# Predictions of a model fitted to DFT (not calculations)

When SrMg2Se4 (strontium magnesium selenide) (space group Immm, no. 71) is calculated with ML-r2SCAN+rVV10, the bulk modulus is 47 GPa.
When Nb4Ge3 (niobium germanide) (space group P-31m, no. 162) is calculated with ML-r²SCAN, the bulk modulus is 179 GPa.
We ran ML-r2SCAN+rVV10 on EuMg3(BF4)8 (space group P-1, no. 2) and found that its bulk modulus is 24 GPa.
When Na2BiPaO6 (space group R3) is calculated with ML-r²SCAN, the bulk modulus is 93 GPa.
We ran ML-r²SCAN on Nb4CuGaC2 (niobium copper gallium carbide) (space group P-6m2, no. 187) and found that its bulk modulus is 190 GPa.
When PbNiSiO4 (space group P-4m2, no. 115) is calculated with ML-r2SCAN+U, the bulk modulus is 86 GPa.
When Mn2Pd4AlSn (space group R-3m) is calculated with ML-r²SCAN, the bulk modulus is 147 GPa.
We ran ML-r²SCAN on the Sn-Ir compound SnIr3 (space group Pm-3m, no. 221) and found that its bulk modulus is 289 GPa.
When the Ac-Ga-In compound AcGa2In (space group Pmma, no. 51) is calculated with ML-r²SCAN, the bulk modulus is 57 GPa.
We ran ML-r²SCAN on SrYb2O4 (strontium ytterbium oxide) (space group Pnma, no. 62) and found that its bulk modulus is 132 GPa.
We ran ML-r²SCAN on the Ta-Mn-Fe compound Ta5Mn4Fe (space group F-43m, no. 216) and found that its bulk modulus is 247 GPa.
We ran ML-r²SCAN on Ca6Ru3O14 (calcium ruthenium oxide) (space group P3, no. 143) and found that its bulk modulus is 87 GPa.